Ti5Cu3H5 (P-1), (221) surface by ML-DFT-r2SCAN -> E_surf 1.68 J/m²
IrTaB (P-62m) by ML-DFT-r2SCAN -> modulus of rigidity 153 GPa
UO2(O2)·4H2O (C2/c), (111) surface, from the bulk band edges by ML-DFT-r2SCAN -> E_vac − E_VBM 7.14 eV
yttrium monocarbide (P4/mmm) by ML-DFT-r2SCAN (remark: without LO-TO splitting) -> highest-frequency Γ mode without LO–TO splitting 1091 1/cm